GaSiCN [Pmn21] by ML-DFT-r2SCAN → bulk modulus 216 GPa
Y5ZrP6 (11-1) [C2/m, #12] by ML-RPBE → adsorption energy of O by RPBE -0.53 eV
amorphous La66Sc27Lu7 oxide by ML-r2SCAN+rVV10 (remark: a learned potential made the glass) → Young's modulus 90 GPa
R-3m Cs2O(10-14) on P4/nmm LaOF(001) by ML-r2SCAN+rVV10 with HSE06 band edges → valence offset (film less substrate) 2.25 eV
melt-quenched amorphous MgSiON (33.2 at.% Mg, 12.3 at.% Si, 48 at.% O and 6.5 at.% N) by ML-DFT-r2SCAN (remark: a learned potential made the glass) → formation energy -2.64 eV/atom
SrAg6 (112) [I4/mmm, #139] by ML-DFT-r2SCAN → adsorption energy of HCOO by r2SCAN -2.56 eV
ε-ZnO2H2(010) grown on rhombohedral CuInO2(01-12) by ML-r2SCAN+rVV10 with HSE06 band edges → valence offset (film less substrate) -2.43 eV
palmierite (potassium lead sulfate), point defect F(i), at the chemical potential limit most favorable to the defect by ML-r2SCAN with HSE06 band edges (remark: further charges may be stable) → formation energy with Fermi level in mid gap 0.90 eV
rhodium [Fm-3m, #225], dilute Al solute by ML-DFT-r2SCAN → heat of solution from its element -2.01 eV
Hf3Zr3Al2P2C2 [Fdd2, #43] by ML-PBEsol with spin–orbit coupling → resistivity at 300 K 40.0 μΩ cm
amorphous Te12As6Se82 by an ML model of a learned potential → density 4.37 g/cm³
F-43m GaP(110) on F-43m YPtSb(110) by ML-r2SCAN+rVV10 with HSE06 band edges → valence offset (film less substrate) -1.09 eV